Estimates for ideal, clean interfaces

{"formula": "tetragonal AcOCl(001) covered by cementite-type Cr3C(011)", "xc": "ML-estimated r2SCAN+rVV10", "remark": "this method failed a lab check: work of separation", "interface separation energy [J m-2]": 1.07}
{"formula": "cubic CoSi(100) covered by B32 LiGa(100)", "xc": "ML-estimated r2SCAN+rVV10", "interface separation energy [J m-2]": 2.43}
{"formula": "F-43m InAs(110) on P63mc KSnAs(10-10)", "xc": "ML-estimated r2SCAN+rVV10", "interface separation energy [J m-2]": 0.61}
{"formula": "Pm-3m BaZrO3(110) on I-42m Cu2HgSiTe4(001)", "xc": "ML-estimated r2SCAN+rVV10", "interface separation energy [J m-2]": 0.71}
{"formula": "bct In(110) covered by cubic ZrRu(111)", "xc": "ML-estimated r2SCAN+rVV10", "interface separation energy [J m-2]": 3.55}
{"formula": "rhombohedral Sb(01-15) covered by cubic YZn(111)", "xc": "ML-estimated r2SCAN+rVV10", "interface separation energy [J m-2]": 2.6}
{"formula": "orthorhombic ZnCl2(010) covered by monoclinic Ni3Sn4(001)", "xc": "ML-estimated r2SCAN+rVV10", "remark": "this method failed a lab check: work of separation", "interface separation energy [J m-2]": 0.74}
{"formula": "tetragonal Rb2HgO2(001) covered by trigonal Tm2O2S(01-11)", "xc": "ML-estimated r2SCAN+rVV10", "interface separation energy [J m-2]": 0.27}
{"formula": "PbFCl-type LaSF(001) covered by cubic CdS(110)", "xc": "ML-estimated r2SCAN+rVV10", "interface separation energy [J m-2]": 0.71}
{"formula": "tetragonal NbP(001) covered by hexagonal WC(11-20)", "xc": "ML-estimated r2SCAN+rVV10", "interface separation energy [J m-2]": 4.57}
{"formula": "B1 LiF(100) covered by cubic Cu3NbSe4(100)", "xc": "ML-estimated r2SCAN+rVV10", "interface separation energy [J m-2]": 0.44}
{"formula": "monoclinic ZrTe3(001) covered by orthorhombic PtSi(101)", "xc": "ML-estimated r2SCAN+rVV10", "interface separation energy [J m-2]": 0.92}
{"formula": "P-3m1 Co2AlSi2(11-20) on I-42d AgGaTe2(101)", "xc": "ML-estimated r2SCAN+rVV10", "remark": "this method failed a lab check: work of separation", "interface separation energy [J m-2]": 1.27}
{"formula": "I4/mmm Y2BiO2(001) on P4/nmm TaMoN(001)", "xc": "ML-estimated r2SCAN+rVV10", "interface separation energy [J m-2]": 1.72}
{"formula": "P4/mmm MnPt(110) on P21/c Co2Al9(101)", "xc": "ML-estimated r2SCAN+rVV10", "interface separation energy [J m-2]": 3.48}
{"formula": "chalcopyrite CuAlTe2(103) covered by rhombohedral LiRhO2(0001)", "xc": "ML-estimated r2SCAN+rVV10", "interface separation energy [J m-2]": 0.56}
{"formula": "rhombohedral MgB9N(0001) covered by tetragonal YSi2(001)", "xc": "ML-estimated r2SCAN+rVV10", "remark": "this method failed a lab check: work of separation", "interface separation energy [J m-2]": 2.24}
{"formula": "rhombohedral NaScO2(0001) covered by trigonal GeO2(10-10)", "xc": "ML-estimated r2SCAN+rVV10", "interface separation energy [J m-2]": 1.26}
{"formula": "half-Heusler NbFeSb(110) covered by matlockite-type NdOCl(001)", "xc": "ML-estimated r2SCAN+rVV10", "interface separation energy [J m-2]": 0.64}
{"formula": "Cmmm BiTi8O7(010) on P63/mmc LiO(0001)", "xc": "ML-estimated r2SCAN+rVV10", "remark": "this method failed a lab check: work of separation", "interface separation energy [J m-2]": 0.95}
{"formula": "tetragonal Ti4O5(100) covered by trigonal HfTe2(0001)", "xc": "ML-estimated r2SCAN+rVV10", "interface separation energy [J m-2]": 1.27}
{"formula": "orthorhombic TiGe2(010) covered by orthorhombic FeAl3Si2(001)", "xc": "ML-estimated r2SCAN+rVV10", "interface separation energy [J m-2]": 2.34}
{"formula": "hexagonal PtSb(10-10) covered by trigonal Ni2In3(01-11)", "xc": "ML-estimated r2SCAN+rVV10", "interface separation energy [J m-2]": 1.61}
{"formula": "Cmcm ScGe2(021) on Cmcm ZrGe2(010)", "xc": "ML-estimated r2SCAN+rVV10", "interface separation energy [J m-2]": 2.34}